Estimated by a model fitted to DFT

We ran ML-r²SCAN+rVV10 on Fm-3m Cu(100) on R-3 CaSnF6(11-20) (remark: this method failed a lab check: work of separation) and found that its W_sep is 0.64 J m⁻².

We ran ML-r²SCAN+rVV10 on P-3m1 HfTe2(0001) on I41md NbP(001) and found that its W_sep is 1.83 J m⁻².

When P3121 Se(10-10) on P-3m1 Ba5Ta4O15(0001) is calculated with ML-r²SCAN+rVV10, the W_sep is 0.39 J m⁻².

When Pm-3m YbIn(110) on I41/a BaMoO4(101) is calculated with ML-r²SCAN+rVV10 (remark: this method failed a lab check: work of separation), the W_sep is 1.13 J m⁻².

We ran ML-r²SCAN+rVV10 on I4/m Ti5Se4(100) on I41/amd SrCu2O2(100) (remark: this method failed a lab check: work of separation) and found that its W_sep is 0.76 J m⁻².

We ran ML-r²SCAN+rVV10 on MoN(101̄0)/CoAl(110) and found that its W_sep is 3.5 J m⁻².

When Cr(100)/NbRu(111) is calculated with ML-r²SCAN+rVV10, the W_sep is 4.03 J m⁻².

When ScSi(010)/RbHoS₂(101̄1) is calculated with ML-r²SCAN+rVV10 (remark: this method failed a lab check: work of separation), the W_sep is 0.79 J m⁻².

We ran ML-r²SCAN+rVV10 on Fm-3m K2Pt(111) on P21/c La2Si2O7(001) and found that its W_sep is 1.12 J m⁻².

When Li(110) on Sc2Si2O7(110) (thortveitite structure) is calculated with ML-r²SCAN+rVV10 (remark: this method failed a lab check: a work of adhesion's change between two substrates), the W_sep is 1.08 J m⁻².

When Ag(100)/Co₂Si(101) is calculated with ML-r²SCAN+rVV10, the W_sep is 2.67 J m⁻².

When NiSi₂(111)/IrO₂(110) is calculated with ML-r²SCAN+rVV10, the W_sep is 3.28 J m⁻².

When V₂AlC(0001)/SiO₂(110) (I4̄2d) is calculated with ML-r²SCAN+rVV10 (remark: this method failed a lab check: work of separation), the W_sep is 2.72 J m⁻².

When A15 W(110)/YPt₃(111) is calculated with ML-r²SCAN+rVV10, the W_sep is 4.58 J m⁻².

We ran ML-r²SCAN+rVV10 on Al(100)/PtSb(101̄0) and found that its W_sep is 1.53 J m⁻².

We ran ML-r²SCAN+rVV10 on the NiSi₂(111) (fluorite type)/Hf(0001) interface (remark: this method has passed no lab check, and failed one on pairs that react) and found that its W_sep is 3.67 J m⁻².

We ran ML-r²SCAN+rVV10 on Fd-3m LuIr2(100) on F-43m ZnS(110) (remark: this method failed a lab check: work of separation) and found that its W_sep is 1.75 J m⁻².

We ran ML-r²SCAN+rVV10 on Cr₃C₂(001)/CaMg₂Sb₂(0001) (remark: this method failed a lab check: work of separation) and found that its W_sep is 1.81 J m⁻².

When Mo₃B₂(100)/VB(010) is calculated with ML-r²SCAN+rVV10, the W_sep is 6.76 J m⁻².

We ran ML-r²SCAN+rVV10 on MoSi₂(101)/TbZn(110) and found that its W_sep is 3.06 J m⁻².

We ran ML-r²SCAN+rVV10 on Al(100)/Tb(101̄0) and found that its W_sep is 2.72 J m⁻².

We ran ML-r²SCAN+rVV10 on R-3m PdCoO2(01-15) on P63/mmc Hf(0001) and found that its W_sep is 4.97 J m⁻².

When Ni₃Sn₄(201̄)/TbHg(100) is calculated with ML-r²SCAN+rVV10, the W_sep is 2.97 J m⁻².

We ran ML-r²SCAN+rVV10 on Ag₃Sn(001)/Cu₃AsS₄(110) (remark: this method failed a lab check: work of separation) and found that its W_sep is 0.7 J m⁻².